# Output of a DFT surrogate for materials that may not exist (not simulated directly)

With ML-r2SCAN+rVV10, we obtain for amorphous SiGeZrOxNy (Si:Ge:Zr = 60:20:20, O:N = 69:31) (remark: a learned potential made the glass) an energy of formation ΔEf of -2.22 eV/atom.

With ML-r2SCAN+rVV10, we obtain for amorphous W0.55Zr0.25La0.2O2.45 (remark: a learned potential made the glass) an energy of formation ΔEf of -2.84 eV/atom.

With ML-r2SCAN+rVV10, we obtain for amorphous Ge–N–H (64 at.% Ge, 6 at.% N and 30 at.% H, density 1.175 g/cm³) (remark: a learned potential made the glass) an energy of formation ΔEf of 0.19 eV/atom.

Calculations on amorphous Ti0.56Fe0.3Ni0.14 with ML-DFT (r2SCAN) (remark: a learned potential made the glass) yield an energy of formation ΔEf of -0.05 eV/atom.

Calculations on amorphous Si42S39Te19 with ML-r2SCAN+rVV10 (remark: a learned potential made the glass) yield an energy of formation ΔEf of -0.33 eV/atom.

With ML-r2SCAN+rVV10, we obtain for amorphous As88Sn12 oxide (remark: a learned potential made the glass) an energy of formation ΔEf of -1.49 eV/atom.

Calculations on amorphous Zr0.95H0.05 (density 2.414 g/cm³) with ML-r2SCAN+rVV10 (remark: a learned potential made the glass) yield an energy of formation ΔEf of 0.14 eV/atom.

With ML-DFT (r2SCAN), we obtain for amorphous Zr0.66B0.34 (remark: a learned potential made the glass) an energy of formation ΔEf of -0.25 eV/atom.

With ML-r2SCAN+rVV10, we obtain for amorphous Al0.67Nb0.33O1.83 (remark: a learned potential made the glass) an energy of formation ΔEf of -3.07 eV/atom.

With ML-r2SCAN+rVV10, we obtain for amorphous Zr0.76Si0.24O2 (remark: a learned potential made the glass) an energy of formation ΔEf of -3.48 eV/atom.

Calculations on amorphous Nb0.03Si0.04Te0.93 with ML-r2SCAN+rVV10 (remark: a learned potential made the glass) yield an energy of formation ΔEf of 0.09 eV/atom.

Calculations on amorphous Ti0.48Bi0.46Zn0.06O1.71 with ML-r2SCAN+rVV10 (remark: a learned potential made the glass) yield an energy of formation ΔEf of -2.41 eV/atom.